Surrogate-model predictions

Task: estimate the surrogate r²SCAN+rVV10 result for Th(100)/HfSi2(001).
Answer: work of separation 2.7 J/m²

Task: estimate the surrogate r²SCAN+rVV10 result for CaUO4(01-12)/CuSbS2(001).
Answer: work of separation 0.7 J/m²

Task: estimate the surrogate r²SCAN+rVV10 result for the Nb(110)/CrB-type VB(111) interface (remark: this method has passed no lab check, and failed one on pairs that react).
Answer: work of separation 4.7 J/m²

Q: What does surrogate r²SCAN+rVV10 give for Fm-3m NdSb(100) on P4/nmm LaOBr(001) (remark: this method failed a lab check: work of separation)?
A: The work of separation is 0.2 J/m².

Task: estimate the surrogate r²SCAN+rVV10 result for W2C(010)/Nb5Se4(110).
Answer: work of separation 2.8 J/m²

Q: What does surrogate r²SCAN+rVV10 give for the Al(001)/orthorhombic perovskite-type SrSnO3(001) interface (remark: this method failed a lab check: a work of adhesion's change between two substrates)?
A: The work of separation is 2.5 J/m².

Q: What does surrogate r²SCAN+rVV10 give for TaTe2(20-1)/ZnO(0001)A (remark: this method failed a lab check: work of separation)?
A: The work of separation is 0.7 J/m².

Task: estimate the surrogate r²SCAN+rVV10 result for Pm-3n Cr3Si(111) on Fm-3m CaTe(100) (remark: this method failed a lab check: work of separation).
Answer: work of separation 1.3 J/m²

Task: estimate the surrogate r²SCAN+rVV10 result for P63/mmc TaS2(0001) on P3121 GaPO4(10-10) (remark: this method failed a lab check: work of separation).
Answer: work of separation 0.1 J/m²

Q: What does surrogate r²SCAN+rVV10 give for Ir(100)/TaN(11-20) (P-6m2)?
A: The work of separation is 4.8 J/m².